Surrogate-model predictions

Formula & Theory & Remark & Result \\
\hline
HfH2 (101)/YMg (100) & ML-predicted r2SCAN+rVV10 & - & work per unit area to separate the interface into two free surfaces 1.95 J/m² \\
TiAlN2 (001) [rock salt (100)]/Ba2In2O5 (100) & ML-predicted r2SCAN+rVV10 & this method failed a lab check: work of separation & work per unit area to separate the interface into two free surfaces 2.57 J/m² \\
CuMnAs (100)/CuRhO2 (10-11) & ML-predicted r2SCAN+rVV10 & this method failed a lab check: work of separation & work per unit area to separate the interface into two free surfaces 2.12 J/m² \\
Ca(111) on V-ended SrVO3(001) (cubic perovskite structure) & ML-predicted r2SCAN+rVV10 & this method has passed no lab check, and failed one on pairs that react & reversible work per unit area to separate the interface into two free surfaces 2.66 J/m² \\
In (001)/MoC (11-20) & ML-predicted r2SCAN+rVV10 & - & work per unit area to separate the interface into two free surfaces 2.27 J/m² \\
Fm-3m ErSb(100) on Fm-3m BaO(100) & ML-predicted r2SCAN+rVV10 & this method failed a lab check: work of separation & work per unit area to separate the interface into two free surfaces 0.62 J/m² \\
W2C (010)/Nb5Si3 (110) & ML-predicted r2SCAN+rVV10 & - & work per unit area to separate the interface into two free surfaces 5.86 J/m² \\
NbB (111)/Dy (10-10) & ML-predicted r2SCAN+rVV10 & - & work per unit area to separate the interface into two free surfaces 3.36 J/m² \\
MgSe (100)/Bi2SiO5 (110) & ML-predicted r2SCAN+rVV10 & - & work per unit area to separate the interface into two free surfaces 0.4 J/m² \\
Ba3P4 (110)/cubic CdSe (100) & ML-predicted r2SCAN+rVV10 & - & work per unit area to separate the interface into two free surfaces 0.87 J/m² \\
PtSe2 (0001)/Sb2Te (0001) & ML-predicted r2SCAN+rVV10 & - & work per unit area to separate the interface into two free surfaces 0.34 J/m² \\
P-62m Pd2Si(11-21) on F-43m ScNiBi(110) & ML-predicted r2SCAN+rVV10 & this method failed a lab check: work of separation & work per unit area to separate the interface into two free surfaces 2.2 J/m² \\
Fm-3m ZrB12(100) on Cmc21 Bi2SiO5(100) & ML-predicted r2SCAN+rVV10 & this method failed a lab check: work of separation & work per unit area to separate the interface into two free surfaces 2.86 J/m² \\
Pbcn FeAl3Si2(110) on I4/mcm TiSb2(112) & ML-predicted r2SCAN+rVV10 & - & work per unit area to separate the interface into two free surfaces 1.66 J/m² \\
Fd-3m YPt2(111) on Fm-3m K2Pt(111) & ML-predicted r2SCAN+rVV10 & this method failed a lab check: work of separation & work per unit area to separate the interface into two free surfaces 1.57 J/m² \\
Pm-3m LaCd(110) on P4/mmm FePt(001) & ML-predicted r2SCAN+rVV10 & - & work per unit area to separate the interface into two free surfaces 3.21 J/m² \\
WC (11-20)/SiO2 (100) (P41212) & ML-predicted r2SCAN+rVV10 & this method failed a lab check: work of separation & work per unit area to separate the interface into two free surfaces 2.86 J/m² \\
TiGe2 (010)/Mg2Ge (110) & ML-predicted r2SCAN+rVV10 & this method failed a lab check: work of separation & work per unit area to separate the interface into two free surfaces 1.4 J/m² \\
VP (10-10)/SrTa4O11 (10-12) & ML-predicted r2SCAN+rVV10 & this method failed a lab check: work of separation & work per unit area to separate the interface into two free surfaces 1.03 J/m² \\
HfIr3 (100)/Sn (110) & ML-predicted r2SCAN+rVV10 & - & work per unit area to separate the interface into two free surfaces 3.87 J/m² \\
Ag (100)/CuAu (101) & ML-predicted r2SCAN+rVV10 & - & work per unit area to separate the interface into two free surfaces 2.33 J/m² \\
PdSi (101)/K2PdCl4 (100) & ML-predicted r2SCAN+rVV10 & this method failed a lab check: work of separation & work per unit area to separate the interface into two free surfaces 0.4 J/m² \\
Pt3Si (11-1)/Mo5Si3 (101) & ML-predicted r2SCAN+rVV10 & - & work per unit area to separate the interface into two free surfaces 4.01 J/m² \\
MgAg (100)/AuSn4 (010) & ML-predicted r2SCAN+rVV10 & - & work per unit area to separate the interface into two free surfaces 1.46 J/m² \\